triclinic Cl10 Nb2 O1 Te4 (P-1), F_{O} by ML-HSE06 hybrid DFT (remark: further charges may be stable) -> trap level Et − Ev (+/0) 1.06 eV
monoclinic O3 Se1 Sr1 (P2_1/m), La_{Sr} by ML-r2SCAN with HSE06 band edges (remark: further charges may be stable) -> trap level Et − Ev (+/0) 3.70 eV
cubic Ca6 O8 Tc1 (Fm-3m), V_{Ca} by ML-r2SCAN with HSE06 band edges (remark: further charges may be stable) -> trap level Et − Ev (+/0) 0.54 eV
monoclinic O10 S3 Y2 (C2/c), F_{O} by ML-r2SCAN with HSE06 band edges (remark: further charges may be stable) -> trap level Et − Ev (+/0) 2.66 eV
cubic Al1 P8 Sc7 (F-43m), P_{i} by ML-r2SCAN with HSE06 band edges (remark: further charges may be stable) -> trap level Et − Ev (+/0) 0.70 eV
rhombohedral Ba2 O16 Zr7 (R-3), Mn_{Zr} by ML-DD-RSH-CAM (remark: further charges may be stable) -> trap level Et − Ev (+/0) 0.85 eV
kesterite Cu2BeSnSe4, Ni_{Sn} by ML-r2SCAN with HSE06 band edges (remark: further charges may be stable) -> trap level Et − Ev (+/0) 0.18 eV
tetragonal Ag1 In1 Se2 (I-42d), Sn_{In} by ML-HSE06 hybrid DFT (remark: further charges may be stable) -> trap level Et − Ev (+/0) 0.94 eV
Bi6WO12 (R-3), O vacancy by ML-HSE06 hybrid DFT (remark: further charges may be stable) -> trap level Et − Ev (+/0) 2.54 eV
rhombohedral In3 Sc1 Se6 (R3), Sc_{In} by ML-HSE06 hybrid DFT (remark: further charges may be stable) -> trap level Et − Ev (+/0) 0.01 eV
trigonal Nb1 O6 Sr1 Y1 (P-31c), V_{Y} by ML-HSE06 hybrid DFT (remark: further charges may be stable) -> trap level Et − Ev (+/0) 1.43 eV
Sr2CoTaO6 (Fm-3m), Ni on Ta's site by ML-r2SCAN with HSE06 band edges (remark: further charges may be stable) -> trap level Et − Ev (+/0) 1.02 eV
hexagonal Ba1 Ni1 O3 (P6_3/mmc), C_{O} by ML-r2SCAN with HSE06 band edges (remark: further charges may be stable) -> trap level Et − Ev (+/0) 2.02 eV
orthorhombic Ca2 Ge1 O4 (Pnma), N_{Ge} by ML-HSE06 hybrid DFT (remark: further charges may be stable) -> trap level Et − Ev (+/0) 2.78 eV
trigonal Hf2 Se6 Zr1 (P-31m), Nb_{Hf} by ML-r2SCAN with HSE06 band edges (remark: further charges may be stable) -> trap level Et − Ev (+/0) 0.57 eV
monoclinic N4 Si1 Sr4 (P2_1/c), Si_{N} by ML-r2SCAN with HSE06 band edges (remark: further charges may be stable) -> trap level Et − Ev (+/0) 1.02 eV
orthorhombic Ag1 Al1 Te2 (Pmc2_1), Br_{Te} by ML-HSE06 hybrid DFT (remark: further charges may be stable) -> trap level Et − Ev (+/0) 1.34 eV
CaFe2O4-type CaCo2O4, Ni_{Co} by ML-r2SCAN with HSE06 band edges (remark: further charges may be stable) -> trap level Et − Ev (+/0) 1.12 eV
monoclinic In2 O5 Sr2 (C2/m), La_{Sr} by ML-HSE06 hybrid DFT (remark: further charges may be stable) -> trap level Et − Ev (+/0) 3.04 eV
cubic O5 Rb2 Ti2 (P-43m), Ti_{Rb} by ML-HSE06 hybrid DFT (remark: further charges may be stable) -> trap level Et − Ev (+/0) 4.49 eV
cubic N1 Sc1 (F-43m), V_{N} by ML-HSE06 hybrid DFT (remark: further charges may be stable) -> trap level Et − Ev (+/0) 2.95 eV
monoclinic Ag2 Ge1 Mg1 Se2 Te2 (C2), In_{Mg} by ML-HSE06 hybrid DFT (remark: further charges may be stable) -> trap level Et − Ev (+/0) 1.05 eV
triclinic Cu2 O4 W1 (P-1), Cl_{O} by ML-r2SCAN with HSE06 band edges (remark: further charges may be stable) -> trap level Et − Ev (+/0) 1.18 eV
Ho2Ge2O7 (P41212), O vacancy by ML-DD-RSH-CAM (remark: further charges may be stable; 4f levels left out) -> trap level Et − Ev (+/0) 4.03 eV
rhombohedral In2 O3 (R-3c), Zr_{In} by ML-HSE06 hybrid DFT (remark: further charges may be stable) -> trap level Et − Ev (+/0) 2.70 eV
orthorhombic Ga1 N1 O1 Zn1 (Pca2_1), C_{N} by ML-DD-RSH-CAM (remark: further charges may be stable) -> trap level Et − Ev (+/0) 1.02 eV
Pb5SeS4 (I4/m), Er on Pb's site by ML-HSE06 hybrid DFT (remark: further charges may be stable; 4f levels left out) -> trap level Et − Ev (+/0) 0.87 eV
InGa3O6 (P-1), interstitial H by ML-r2SCAN with HSE06 band edges (remark: further charges may be stable) -> trap level Et − Ev (+/0) 3.72 eV
orthorhombic K3 Sb2 Sc1 (Ibam), Sb_{i} by ML-r2SCAN+rVV10 with HSE06 band edges (remark: further charges may be stable) -> trap level Et − Ev (+/0) 0.34 eV
tetragonal B2 C2 Ca1 (I4/mcm), Li_{Ca} by ML-HSE06 hybrid DFT (remark: further charges may be stable) -> trap level Et − Ev (+/0) 0.01 eV
tetragonal KBH4, C_{B} by ML-r2SCAN with HSE06 band edges (remark: further charges may be stable) -> trap level Et − Ev (+/0) 4.70 eV
triclinic Ba2 In1 Te4 (P-1), Ba_{i} by ML-r2SCAN with HSE06 band edges (remark: further charges may be stable) -> trap level Et − Ev (+/0) 1.24 eV